Crystal	Space group	Method	Bulk modulus [GPa]
monoclinic B2SO6	C2	ML-r²SCAN+rVV10	55
F2GeSi3	Imm2	ML-r²SCAN	43
monoclinic K6Fe5Co5P12O48	Cc	ML-r²SCAN+U	86
tetragonal HfTaPd2Rh2In2	P-4m2	ML-r²SCAN	181
tetragonal ReBe4Cd3Sn8As16	I-4	ML-r²SCAN	61
orthorhombic Ti3CoS7	Cmcm	ML-r²SCAN	54
orthorhombic TaGa2Y	Cmmm	ML-PBEsol	114
NaLiAl2TiSn3O12	P21	ML-r²SCAN	138
trigonal CdBeF4	P3_121	ML-r²SCAN+rVV10	52
orthorhombic YRh5As3	Cmcm	ML-r²SCAN	180
AuCd8Zn7Sn16Sb32	C2/m	ML-r²SCAN+rVV10	47
hexagonal MgZn4Ag2Au2	P-62m	ML-r²SCAN	102
tetragonal RbCuCoO2	P-42_1m	ML-r²SCAN+U	47
orthorhombic Na2Sb3	Fmmm	ML-r²SCAN+rVV10	23
tetragonal SrCoSi	P4/nmm	ML-r²SCAN	38
Y4In5Ga2	P2/m	ML-r²SCAN	64
CaCu5Ge2	Immm	ML-r²SCAN	100
monoclinic CsRbSnS3	C2/m	ML-r²SCAN+rVV10	17
orthorhombic Bi40Pd3Se12	Pmma	ML-r²SCAN+rVV10	38
orthorhombic Fr3RbSi8O18	Pmn2_1	ML-r²SCAN	39
La3ZnMo2N7	P4/ncc	ML-r²SCAN	151
hexagonal YZnAl	P-6m2	ML-r²SCAN	76
monoclinic NaLiRh5CuAu4Al20	Cm	ML-r²SCAN	118
orthorhombic Sn6SSe5	Cmcm	ML-r²SCAN+rVV10	43